Approximate values: calculated results with some random noise added.

For the valence band offset Ev(BaGeO3) − Ev(SrHfO3) for BaGeO3/SrHfO3 on NdScO3(001), the approximate dielectric-dependent hybrid + SOC value is about 0.50 eV.
We consider Fe incorporated on Al or Ga sites at the AlN/GaN(0001) heterojunction interface (areal density 2.85 × 10¹⁴ cm⁻²), for which the approximate DFT (r2SCAN) energy of segregation to the interface from within AlN is -0.06 eV.
Turning to Al for Si in plane 5 (site 3, with 4 Si as neighbours) at a contact of amorphous Ti0.50Si0.50 on Si, wide sample 3, the approximate r2SCAN (Ansatz, on VASP's structure) segregation energy E_seg from the bulk amounts to -0.71 eV.
The entry for Cr in Au at 800 K records the approximate DFT (r2SCAN) solute segregation energy at the strongest trapping site as -0.04 eV.
Applied to sample 10 of the contact of amorphous Ti0.50(Si,Ge)0.50 on Si0.5Ge0.5 with Ge replaced by Ga at plane 4, site 3 (2 Ge and 2 Si neighbours), approximate HSE06 + SOC gives the ΔΦBn as 0.4 eV.
Within the approximate LDA (VASP, on a learned potential's structure) approximation, the GB segregation energy E_seg per defect for a Σ5(310) CSL boundary in Cu decorated with C at interstice no. 1 takes the value about -0.87 eV.
According to approximate hybrid DFT (HSE06), the Em (3D) for migration of the indium interstitial in tetragonal strontium titanium oxide (I4/mcm, charge state +3) equals about 0.77 eV.
If you need the GB segregation energy E_seg per defect for a Σ5(210) grain boundary in Cu with S at interstitial site 3 and substitutional C at the tight site (2-fold supercell), approximate r2SCAN (Ansatz, on a learned potential's structure, mesh ang: 32) gives about -0.24 eV.
[approximate r2SCAN with hybrid band edges] The conduction band offset Ec(Ba2In2O5) − Ec(4H-SiC) for amorphous Ba2In2O5 on 4H-SiC (remark: a learned potential made the glass; this method failed a lab check: barrier for electrons) is about -0.9 eV.
